The standard ML-estimated energy of formation of C2ZnRuO6 is -1.4 eV/at..